Output of a DFT surrogate for possibly hypothetical materials (not calculations).

ML-r2SCAN+rVV10 with HSE06 band edges run on P42/nmc ZrO2(100)/Fm-3m CdO(100) interface finished: VBO (ZrO2 − CdO) = -0.54 eV
ML-r2SCAN+rVV10 with HSE06 band edges run on Pnma Sb2S3(100)/Pm-3m CsPbCl3(110) interface, lattice match 2 finished: VBO (Sb2S3 − CsPbCl3) = -0.57 eV